Estimates, from a fitted model

For each compound: ML-estimated C11 [GPa]; ML-estimated formation enthalpy [eV/atom]; ML-estimated nanoindentation hardness [GPa]; ML-estimated volume per atom [Å³/atom]
Cd3 I10 Rb4 = 23 -1.2 0.483 41.4
V0.81Fe0.19 (Im-3m, #229) = 270 -0.10 4.58 13.15
Al2 Ir2 Lu1 = 220 -0.9 7.6 17.32
Ga3 Hf3 La2 = 130 -0.53 4.60 23.6
Ta0.58W0.42 = 360 -0.09 4.65 17.04
Pt0.6Rh0.4 = 400 0.00 0.94 14.51
S4 Si1 Zn2 = 80 -1.0 3.88 20.4
Al23 Mn23 Pt54 = 240 -0.80 4.33 14.73
Ag0.9Cu0.1 = 130 0.02 1.61 16.54
Ir0.91AsP = 340 -0.63 13.9 16.21
Pt1 Rh3 (I4/mmm, #139) = 400 -0.02 0.98 14.05
As3 B3 P2 Zn3 = 180 -0.20 9.7 16.02
Nb0.37W0.63 = 400 -0.05 5.7 16.57
Nb1 Os2 = 480 -0.11 10.6 15.43
Ni1 O13 W6 = 360 -1.9 14.1 10.83
Cl3 In1 O9 = 38 -0.34 1.58 15.16